1. tetragonal HfZn<sub>2</sub>Ga<sub>4</sub> (I4/mmm, No. 139): ML-r2SCAN ρλ along the worst axis 14.5 ×10⁻¹⁶ Ω m²
2. orthorhombic sulfur trioxide (Ama2, No. 40): ML-r2SCAN+rVV10 C<sub>44</sub> 7.4 GPa